| Crystal | Symmetry | Theory | Remark | Result |
|---|---|---|---|---|
| orthorhombic BaSiN2(010) with a hexagonal TaSi2(0001) overlayer | - | ML-r²SCAN+rVV10 with HSE06 band edges | this method failed a lab check | electron barrier 3.30 eV |
| tetragonal LaOF(001)/orthorhombic PtGeSe(010) interface | - | ML-r²SCAN+rVV10 with HSE06 band edges | - | valence offset (film less substrate) -1.72 eV |
| LaGa3O3 | No. 164 | ML-r2SCAN | - | bulk modulus 78 GPa |
| melt-quenched amorphous As0.5Te0.38Se0.12 | - | ML-r2SCAN | a learned potential made the glass | static dielectric constant 20.9 |